Estimates from a network trained on simulations (not first-principles results).

We ran ML-r2SCAN on the (1-10) surface plane of Al24TiB7N32 (space group P1) (from the bulk band edges) and found that its ionization energy is 3.94 eV.
When the (11-20) surface of In3LuF6 (space group R-3) (from the bulk band edges) is calculated with ML-r²SCAN+U, the ionization energy is 5.03 eV.
When the (11-1) surface plane of MgGa4O7 (space group C2/c) (from the bulk band edges) is calculated with ML-HSE06, the ionization energy is 8.52 eV.
We ran ML-r2SCAN on the (110) surface plane of Tl2Mo2As2O7 (space group Imm2) (from the bulk band edges) and found that its ionization energy is 5.39 eV.
We ran ML-HSE06 on the (100) surface of Ba2FeAsO6 (space group Fm-3m) (from the bulk band edges) and found that its ionization energy is 4.60 eV.
We ran ML-r2SCAN on the (010) surface of GeSe (space group Pmn21) (from the bulk band edges) and found that its ionization energy is 4.72 eV.
When the (110) surface plane of FeGa2S4 (space group I-4) (from the bulk band edges) is calculated with ML-r2SCAN, the ionization energy is 5.76 eV.
When the (11-20) surface plane of LaAsO4 (space group P6222) (from the bulk band edges) is calculated with ML-HSE06, the ionization energy is 8.59 eV.
When the (011) surface plane of CuSO4 (space group P21/m) (from the bulk band edges) is calculated with ML-HSE06, the ionization energy is 9.35 eV.
When the (100) surface plane of Mg2Cd2TeSe3 (space group C2) (from the bulk band edges) is calculated with ML-r²SCAN+rVV10, the ionization energy is 6.32 eV.
When the (210) surface of MgCdAs4 (space group P2221) (from the bulk band edges) is calculated with ML-HSE06, the ionization energy is 5.47 eV.
When the (11-26) surface plane of Co2PtO4 (space group R-3m) (from the bulk band edges) is calculated with ML-r²SCAN+U, the ionization energy is 5.63 eV.
We ran ML-r2SCAN on the (017) surface plane of Ca4YAsS4 (space group Immm) (from the bulk band edges) and found that its ionization energy is 3.82 eV.
We ran ML-HSE06 on the (0001) surface plane of BaSr2MgSi2O8 (space group P-3m1) (from the bulk band edges) and found that its ionization energy is 6.09 eV.
We ran ML-HSE06 on the (010) surface plane of Ti3SnO8 (space group Immm) (from the bulk band edges) and found that its ionization energy is 8.49 eV.
We ran ML-HSE06 on the (010) surface plane of CuIrF6 (space group P-1) (from the bulk band edges) and found that its ionization energy is 8.87 eV.
When the (102) surface plane of SiO2 (space group I-42d) (from the bulk band edges) is calculated with ML-r2SCAN, the ionization energy is 10.01 eV.
When the (001) surface of DyBi2O4Br (space group P4/mmm) (from the bulk band edges) is calculated with ML-r2SCAN (remark: 4f levels left out), the ionization energy is 7.01 eV.
We ran ML-r²SCAN+rVV10 on the (0001) surface plane of KZnAs (space group P63/mmc) (from the bulk band edges) and found that its ionization energy is 1.72 eV.
When the (01-18) surface of Na4Sc3AlS8 (space group R-3m) (from the bulk band edges) is calculated with ML-HSE06, the ionization energy is 5.74 eV.
When the (01-1) surface plane of NbCl4F (space group P-1) (from the bulk band edges) is calculated with ML-r²SCAN+rVV10, the ionization energy is 8.25 eV.
When the (02-1) surface plane of Y7AlO12 (space group P-1) (from the bulk band edges) is calculated with ML-r2SCAN, the ionization energy is 6.01 eV.
We ran ML-HSE06 on the (10-12) surface plane of RbAgThCl6 (space group P-31c) (from the bulk band edges) and found that its ionization energy is 7.63 eV.
When the (10-1) surface plane of Fe2Si3O10 (space group P-1) (from the bulk band edges) is calculated with ML-r²SCAN+U, the ionization energy is 7.60 eV.